Machine-learning estimates, not calculations

surrogate r2SCAN+rVV10 run on orthorhombic Rb2PtS2 (001)/rhombohedral Sb2Te3 (0001) finished: W_sep = 0.34 J m-2
surrogate r2SCAN+rVV10 run on bcc W (100)/hexagonal TaS2 (0001) finished: W_sep = 2.9 J m-2
surrogate r2SCAN+rVV10 run on tetragonal BaNb7O9 (001)/fcc Au (110) finished: W_sep = 1.39 J m-2
surrogate r2SCAN+rVV10 run on fcc Au (110)/tetragonal V3B2 (110) finished: W_sep = 4.35 J m-2
surrogate r2SCAN+rVV10 run on orthorhombic CaTi2O4 (001)/tetragonal ZnP2 (001) (remark: this method failed a lab check: work of separation) finished: W_sep = 0.92 J m-2
surrogate r2SCAN+rVV10 run on Pm-3m Ni3Si(100) on P41212 Ti5Si4(101) finished: W_sep = 4.86 J m-2
surrogate r2SCAN+rVV10 run on film of Sb (0001) on Ni2B (112) (CuAl2 type) (remark: this method has passed no lab check, and failed one on pairs that react) finished: W_sep = 1.95 J m-2
surrogate r2SCAN+rVV10 run on L12 HfIr3 (111)/oP10-CrB4 (001) finished: W_sep = 5.36 J m-2